TiN(001) on VN(110) (rock salt structure)
functional: ML-r2SCAN+rVV10
remark: this method failed a lab check
work of separation: 2.51 J/m2

V (110)/NbC (001) (rock salt structure)
functional: ML-r2SCAN+rVV10
remark: this method failed a lab check
work of separation: 4.06 J/m2

In (101)/NaF (001) (rock salt structure)
functional: ML-r2SCAN+rVV10
remark: this method failed a lab check
work of separation: 0.27 J/m2

Ca(001) on Nb2C(0001) (anti-CdI2 structure)
functional: ML-r2SCAN+rVV10
remark: this method failed a lab check
work of separation: 2.02 J/m2

Y (0001)/Sr-terminated SrHfO3 (101) (orthorhombic perovskite structure)
functional: ML-r2SCAN+rVV10
remark: this method failed a lab check
work of separation: 1.40 J/m2

Ag (001)/NbN (110) (rock salt structure)
functional: ML-r2SCAN+rVV10
remark: this method failed a lab check
work of separation: 2.08 J/m2

Ru (0001)/Ca-terminated CaZrO3 (010) (orthorhombic perovskite structure)
functional: ML-r2SCAN+rVV10
remark: this method failed a lab check
work of separation: 1.26 J/m2

Pb(111) on CaMoO4(001) (scheelite structure)
functional: ML-r2SCAN+rVV10
remark: this method failed a lab check
work of separation: 0.32 J/m2

K(110) on W2C(101) (ζ-Fe2N structure)
functional: ML-r2SCAN+rVV10
remark: this method failed a lab check
work of separation: 1.20 J/m2

Pd (001)/GaN (10−10) (wurtzite structure)
functional: ML-r2SCAN+rVV10
remark: this method failed a lab check
work of separation: 2.45 J/m2

Rh (111)/B-terminated ReB2 (0001) (rhenium diboride structure)
functional: ML-r2SCAN+rVV10
remark: this method failed a lab check
work of separation: 3.91 J/m2

Cu(111) on LaOCl(001) (matlockite structure)
functional: ML-r2SCAN+rVV10
remark: this method failed a lab check
work of separation: 0.44 J/m2

In (101)/TaN-terminated Ta2N (−12−11) (ε-Fe2N structure)
functional: ML-r2SCAN+rVV10
remark: this method failed a lab check
work of separation: 2.31 J/m2

Ga (010)/HfO2 (001) (tetragonal zirconia structure)
functional: ML-r2SCAN+rVV10
remark: this method failed a lab check
work of separation: 0.81 J/m2

Cu3Au (111)/Zr-terminated SrZrO3 (101) (orthorhombic perovskite structure)
functional: ML-r2SCAN+rVV10
remark: this method failed a lab check
work of separation: 1.16 J/m2

TiN (001)/Ca-terminated CaSnO3 (010) (orthorhombic perovskite structure)
functional: ML-r2SCAN+rVV10
remark: this method failed a lab check
work of separation: 1.04 J/m2